Estimates for ideal, clean interfaces

At the estimated r2SCAN+rVV10 level, TiN (001) in contact with V-terminated 211 MAX-type V2AlC (0001) (remark: this method has passed no lab check, and failed one on pairs that react) shows a work of separation (WoS) of 3.14 J m⁻².
According to estimated r2SCAN+rVV10, P63mc AlN(11-20) on Pna21 CdP2(010) has a work of interfacial separation of 0.73 J m⁻².
At the estimated r2SCAN+rVV10 level, a cubic NiMnSb (110)/cubic Ta (100) stack shows a work of interfacial separation of 3.46 J m⁻².
At the estimated r2SCAN+rVV10 level, a cubic Nb (100)/cubic Ir (100) stack shows a work of interfacial separation of 5.93 J m⁻².
According to estimated r2SCAN+rVV10, a cubic PbTe (110)/orthorhombic YBO3 (100) stack has a work of interfacial separation of 0.98 J m⁻².
According to estimated r2SCAN+rVV10, a trigonal HfTe2 (0001)/monoclinic Ni3Sn4 (001) stack has a work of interfacial separation of 0.6 J m⁻².
At the estimated r2SCAN+rVV10 level, P63/mmc Tc(0001) on I-42d ZnCN2(110) (remark: this method failed a lab check: work of separation) shows a work of interfacial separation of 1.27 J m⁻².
At the estimated r2SCAN+rVV10 level, Pm-3m MgPd(111) on P63/mmc PtSn(10-11) shows a work of interfacial separation of 2.74 J m⁻².
According to estimated r2SCAN+rVV10, an orthorhombic HfGeTe4 (010)/cubic Li2S (110) stack has a work of interfacial separation of 0.28 J m⁻².
At the estimated r2SCAN+rVV10 level, a cubic YMg (100)/orthorhombic Ru4Si3 (001) stack shows a work of interfacial separation of 3.26 J m⁻².
At the estimated r2SCAN+rVV10 level, a tetragonal In (110)/orthorhombic CrB4 (101) stack shows a work of interfacial separation of 1.77 J m⁻².
According to estimated r2SCAN+rVV10, a rhombohedral PdCoO2 (01-12)/tetragonal TiAlN2 (001) [rock salt (100)] stack has a work of interfacial separation of 3.19 J m⁻².
At the estimated r2SCAN+rVV10 level, a cubic HoS (100)/cubic LiGa (100) stack shows a work of interfacial separation of 1.12 J m⁻².
According to estimated r2SCAN+rVV10, an orthorhombic ZrSi2 (001)/cubic PbSe (110) stack (remark: this method failed a lab check: work of separation) has a work of interfacial separation of 0.97 J m⁻².
At the estimated r2SCAN+rVV10 level, an orthorhombic SrRuO3 (100)/hexagonal HfB2 (10-11) stack shows a work of interfacial separation of 2.77 J m⁻².
At the estimated r2SCAN+rVV10 level, Pnma Sr2Sn(100) on Pbca HfO2(010) shows a work of interfacial separation of 1.28 J m⁻².